Machine-learning estimates, not calculations

The complex formed by nitrogen in an interstitial position and substitutional beryllium on the gallium site (N_i–Be_Ga) in monoclinic gallia was studied in estimated HSE06, where its pairing energy (Fermi level at the conduction band minimum, isolated defects minus complex) equals -0.16 eV. Li on Al's site next to Si on Al's site in α-Al2O3 in R-3c was studied in ML-predicted HSE06, where its pairing energy (neutral pair from neutral constituents, isolated defects minus complex) equals 7.26 eV. The complex formed by sodium in an interstitial position and substitutional calcium on the hafnium site (Na_i–Ca_Hf) in monoclinic hafnium dioxide in P21/c was studied in ML-HSE06 (remark: shallow levels aren't counted), where its (+1/-1) transition level above the valence band equals 0.96 eV. The complex formed by substitutional tantalum on the indium site and substitutional silicon on the indium site (Ta_In–Si_In) in CuAu-I ordered InGaAs2 (atomically ordered alloy) was studied in surrogate HSE06, where its pairing energy ((Si_In-Ta_In) (q = +1) formed from Si_In (q = +1) + Ta_In (q = 0), isolated defects minus complex) equals 0.01 eV. Cr migration by the interstitial mechanism in SiO2 in P3221 (α-quartz, charge +3) was studied in estimated HSE06, where its migration barrier equals 0.51 eV. Within estimated HSE06, the complex formed by sodium in an interstitial position and substitutional magnesium (Na_i–Mg_Si) in diamond cubic elemental silicon in Fd-3m (remark: shallow levels aren't counted) is found to have a (+1/0) donor level above the valence band of 0.12 eV. Sb on Ga's site next to interstitial F in InGaZnO4 in P2/m (an ordered alloy) was studied in surrogate HSE06, where its pairing energy (Fermi level at the valence band maximum, isolated defects minus complex) equals -0.25 eV. Within estimated HSE06, the complex formed by substitutional chlorine on the tellurium site and substitutional arsenic on the zinc site (Cl_Te–As_Zn) in zinc-blende ZnTe (remark: shallow levels aren't counted) is found to have a (0/-2) transition level below the conduction band of 0.18 eV.